Predictions of a model fitted to DFT for materials that may not exist (not calculations):

Crystal, Symmetry, Case, Method, Surface energy per unit area [J/m²]
Mg8Hg3ZnSe12, P1, (10-1) surface, ML-r2SCAN, 0.44
La8VSe14, Amm2, (010) surface, ML-r2SCAN+D4, 0.67
Rb3AlO3(130) surface, C2/m, -, ML-r2SCAN, 0.39
zinc-blende LiBr(110) surface, -, -, ML-r2SCAN+rVV10, 0.30